rhombohedral Ti₃Ru₄In (space group #166)
functional: ML-r2SCAN
reflectance (633 nm): 58.0 %